Na₄SnSe₄ (sodium tin selenide) (P4̄2₁c); ML-r2SCAN; low-frequency dielectric constant 8.6
CaIrF₅ (calcium iridium fluoride) (C2/c); ML-r2SCAN and HSE06; low-frequency dielectric constant 5.00